Predictions of a model fitted to DFT for known or invented materials:

formula	theory	remark	average bond distance [Å]
HfO$_{2}$-TeO$_{2}$-ZrO$_{2}$-TiO$_{2}$ glass (34 mol% TeO$_{2}$, 26 mol% ZrO$_{2}$ and 4 mol% TiO$_{2}$, balance HfO$_{2}$)	ML-r²SCAN+rVV10	a learned potential made the glass	2.067
amorphous La64Te36 oxide	ML-r²SCAN+rVV10	a learned potential made the glass	2.362
La$_{2}$O$_{3}$-Ta$_{2}$O$_{5}$ glass (molar ratio 52:48)	ML-r²SCAN+rVV10	a learned potential made the glass	2.287
Fe$_{47}$B$_{29}$Ni$_{13}$Si$_{11}$ glass	ML-r2SCAN	a learned potential made the glass	2.387
ZrO$_{2}$-Ta$_{2}$O$_{5}$-La$_{2}$O$_{3}$ glass (molar ratio 66.7:19.3:14)	ML-r²SCAN+rVV10	a learned potential made the glass	2.186
Ta$_{2}$O$_{5}$-In$_{2}$O$_{3}$ glass (molar ratio 68:32)	ML-r²SCAN+rVV10	a learned potential made the glass	2.037
amorphous W52Si32La16 oxide	ML-r²SCAN+rVV10	a learned potential made the glass	1.934
amorphous Fe72S18Si10	ML-r2SCAN	a learned potential made the glass	2.552
ZrO$_{2}$/In$_{2}$O$_{3}$/Ga$_{2}$O$_{3}$-doped SnO$_{2}$ glass (14.7 mol% ZrO$_{2}$, 3.2 mol% In$_{2}$O$_{3}$ and 2.1 mol% Ga$_{2}$O$_{3}$)	ML-r²SCAN+rVV10	a learned potential made the glass	2.079
B$_{2}$O$_{3}$-doped Ta$_{2}$O$_{5}$ glass (17 mol% B$_{2}$O$_{3}$)	ML-r²SCAN+rVV10	a learned potential made the glass	1.898
P$_{70}$Hf$_{27}$In$_{3}$ glass	ML-r²SCAN+rVV10	a learned potential made the glass	2.554
amorphous Co58La33Ge9 oxide	ML-r²SCAN+rVV10	a learned potential made the glass	2.224
TeO$_{2}$-doped Al$_{2}$O$_{3}$ glass (23 mol% TeO$_{2}$)	ML-r²SCAN+rVV10	a learned potential made the glass	1.833
Ge$_{46}$Sb$_{27}$Te$_{27}$ glass	ML-r²SCAN+rVV10	a learned potential made the glass	2.675
Se$_{63}$As$_{22}$Te$_{15}$ glass	ML-r²SCAN+rVV10	a learned potential made the glass	2.470
P$_{0.9}$Si$_{0.1}$O$_{2.2}$N$_{0.17}$ glass	ML-r²SCAN+rVV10	a learned potential made the glass	1.605
In$_{2}$O$_{3}$-Al$_{2}$O$_{3}$ glass (44 mol% Al$_{2}$O$_{3}$, balance In$_{2}$O$_{3}$)	ML-r²SCAN+rVV10	a learned potential made the glass	2.018
amorphous As21S69Te10	ML-r²SCAN+rVV10	a learned potential made the glass	2.268
Al$_{2}$O$_{3}$-SiO$_{2}$-ZrO$_{2}$-Li$_{2}$O glass (molar ratio 49.6:24.8:20.2:5.4)	ML-r²SCAN+rVV10	a learned potential made the glass	1.846
Se$_{67}$Te$_{22}$Sb$_{11}$ glass	ML-r²SCAN+rVV10	a learned potential made the glass	2.563
Ta$_{2}$O$_{5}$-BaO-Nb$_{2}$O$_{5}$-Y$_{2}$O$_{3}$ glass (molar ratio 32.5:41.3:19:7.1)	ML-r²SCAN+rVV10	a learned potential made the glass	2.286
ZnO-La$_{2}$O$_{3}$-Ga$_{2}$O$_{3}$ glass (molar ratio 64.9:18.9:16.2)	ML-r²SCAN+rVV10	a learned potential made the glass	2.146
B$_{0.85}$P$_{0.15}$O$_{1.22}$N$_{0.29}$ glass	ML-r²SCAN+rVV10	a learned potential made the glass	1.454
amorphous Hf71N16Zr13 oxide	ML-r²SCAN+rVV10	a learned potential made the glass	2.061
amorphous Ge30As12Te36Se22	ML-r²SCAN+rVV10	a learned potential made the glass	2.548
amorphous Si76N15Zr9 at 2.655 g/cm³	ML-r²SCAN+rVV10	a learned potential made the glass	2.206
TeO$_{2}$-HfO$_{2}$ glass (29 mol% HfO$_{2}$, balance TeO$_{2}$)	ML-r²SCAN+rVV10	a learned potential made the glass	2.015
Te$_{33}$Se$_{32}$Ge$_{19}$Al$_{16}$ glass	ML-r²SCAN+rVV10	a learned potential made the glass	2.508
Co$_{68}$H$_{32}$ glass (mass density 1.988 g cm⁻³)	ML-r²SCAN+rVV10	a learned potential made the glass	2.172
TiO$_{2}$-ZrO$_{2}$-Y$_{2}$O$_{3}$ glass (molar ratio 64.8:23.5:11.7)	ML-r²SCAN+rVV10	a learned potential made the glass	2.078
amorphous S92Nb8 oxide	ML-r²SCAN+rVV10	a learned potential made the glass	1.743
amorphous As29Ge22P12Te37	ML-r²SCAN+rVV10	a learned potential made the glass	2.552